ML estimates for materials that may not exist (not simulated directly).

We ran ML-r2SCAN+rVV10 on Pmc2$_1$ ScAlN$_2$(010) [wurtzite (10-10)] grown on R-3m KLaO$_2$(10-14) (remark: this method failed a lab check) and found that its work of separation is 1.35 J/m².

We ran ML-r2SCAN+rVV10 on Fm-3m Co$_2$MnSi(110) grown on P6$_3$/mmc Ti$_2$InN(0001) (remark: this method failed a lab check) and found that its work of separation is 4.85 J/m².

When I4/mmm In(101) grown on Fm-3m KCl(110) is calculated with ML-r2SCAN+rVV10 (remark: this method failed a lab check), the work of separation is 0.27 J/m².

When C2/c LuNbO$_4$(110) grown on Fm-3m RbF(100) is calculated with ML-r2SCAN+rVV10 (remark: this method failed a lab check), the work of separation is 0.98 J/m².

We ran ML-r2SCAN+rVV10 on Fm-3m PtIn$_2$(110) grown on I4/mmm Rb$_2$HgO$_2$(001) (remark: this method failed a lab check) and found that its work of separation is 0.27 J/m².

We ran ML-r2SCAN+rVV10 on P6$_3$/mmc Co(0001) grown on Fm-3m ThO$_2$(111) (remark: this method failed a lab check) and found that its work of separation is 1.24 J/m².

We ran ML-r2SCAN+rVV10 on R-3m KBiS$_2$(10-11) grown on Fd-3m ZnCr$_2$O$_4$(100) (remark: this method failed a lab check) and found that its work of separation is 1.16 J/m².

We ran ML-r2SCAN+rVV10 on Pna2$_1$ BeSiN$_2$(010) grown on F-43m AlP(100) (remark: this method failed a lab check) and found that its work of separation is 1.93 J/m².

When Fm-3m Au(111) grown on Pna2$_1$ ZnSiN$_2$(120) is calculated with ML-r2SCAN+rVV10 (remark: this method failed a lab check), the work of separation is 1.60 J/m².

When P4/mmm TiAlN$_2$(001) [rock salt (100)] grown on R-3m Pt$_3$Te$_4$(0001) is calculated with ML-r2SCAN+rVV10 (remark: this method failed a lab check), the work of separation is 1.40 J/m².

We ran ML-r2SCAN+rVV10 on Pnma Nb$_2$C(011) grown on R-3m CuAlO$_2$(01-12) (remark: this method failed a lab check) and found that its work of separation is 1.87 J/m².

We ran ML-r2SCAN+rVV10 on Fm-3m TiN(100) on R-3c Al2O3(0001) (remark: this method failed a lab check) and found that its work of separation is 1.27 J/m².

We ran ML-r2SCAN+rVV10 on Fm-3m ErSb(100) on Pm-3m Sr3BiN(110) (remark: this method failed a lab check) and found that its work of separation is 0.57 J/m².

We ran ML-r2SCAN+rVV10 on P4/mmm MnPt(110) on P4/nmm BaHfN2(001) (remark: this method failed a lab check) and found that its work of separation is 1.43 J/m².

We ran ML-r2SCAN+rVV10 on R-3m LiPb(01-12) on P212121 ZnO2H2(001) (remark: this method failed a lab check) and found that its work of separation is 1.19 J/m².

We ran ML-r2SCAN+rVV10 on P4$_2$/mnm ZnF$_2$(100) grown on R-3m CsICl$_2$(12-32) (remark: this method failed a lab check) and found that its work of separation is 0.39 J/m².

We ran ML-r2SCAN+rVV10 on Pbam Ru$_5$Si$_3$(110) grown on Pnma Ca$_2$SiO$_4$(110) (remark: this method failed a lab check) and found that its work of separation is 1.35 J/m².

We ran ML-r2SCAN+rVV10 on I4/mmm Pt$_2$Si(100) grown on C2/c BiVO$_4$(010) (remark: this method failed a lab check) and found that its work of separation is 0.98 J/m².

We ran ML-r2SCAN+rVV10 on P-3m1 La$_2$O$_3$(0001) grown on F-43m SiC(110) (remark: this method failed a lab check) and found that its work of separation is 2.23 J/m².

We ran ML-r2SCAN+rVV10 on R32 Ni$_3$Se$_2$(01-12) grown on Fd-3m Si(100), lattice match 4 (remark: this method failed a lab check) and found that its work of separation is 1.98 J/m².

We ran ML-r2SCAN+rVV10 on I4$_1$/a ZrGeO$_4$(112) grown on Fm-3m GeTe(110), lattice match 2 (remark: this method failed a lab check) and found that its work of separation is 0.89 J/m².

When Pm-3m NiAl(111) grown on P6$_3$/mmc MnSb(10-10) is calculated with ML-r2SCAN+rVV10 (remark: this method failed a lab check), the work of separation is 2.26 J/m².

We ran ML-r2SCAN+rVV10 on P4$_2$/mnm SnO$_2$(100) grown on P4/mmm TaRu(101) (remark: this method failed a lab check) and found that its work of separation is 4.12 J/m².

We ran ML-r2SCAN+rVV10 on P4/nmm CuMnAs(100) grown on R3m BaTiO$_3$(11-20) (remark: this method failed a lab check) and found that its work of separation is 1.21 J/m².

When Cmce Ga(111) grown on Pm-3m BaZrO$_3$(100) is calculated with ML-r2SCAN+rVV10 (remark: this method failed a lab check), the work of separation is 1.03 J/m².

When Pmc2$_1$ ScAlN$_2$(110) [wurtzite (10-10)] grown on R-3m NaYS$_2$(10-14) is calculated with ML-r2SCAN+rVV10 (remark: this method failed a lab check), the work of separation is 1.07 J/m².

When C2/m Ni$_3$Sn$_4$(100) grown on Fm-3m Ar(111) is calculated with ML-r2SCAN+rVV10 (remark: this method failed a lab check), the work of separation is 0.15 J/m².

When Fm-3m Rb$_2$TeCl$_6$(110) grown on Pnnm FeP$_2$(010) is calculated with ML-r2SCAN+rVV10 (remark: this method failed a lab check), the work of separation is 0.38 J/m².

When R-3m RbHoO$_2$(10-14) grown on F-43m BeTe(110) is calculated with ML-r2SCAN+rVV10 (remark: this method failed a lab check), the work of separation is 0.58 J/m².

We ran ML-r2SCAN+rVV10 on C2/m As$_2$Te$_3$(100) grown on C2/c BiVO$_4$(010) (remark: this method failed a lab check) and found that its work of separation is 0.30 J/m².

We ran ML-r2SCAN+rVV10 on Fm-3m BaS(100) grown on P-3m1 SrCd$_2$Sb$_2$(10-11) (remark: this method failed a lab check) and found that its work of separation is 0.61 J/m².

We ran ML-r2SCAN+rVV10 on Fm-3m Cu(111) grown on P-3m1 Tm$_2$O$_2$S(0001) (remark: this method failed a lab check) and found that its work of separation is 0.98 J/m².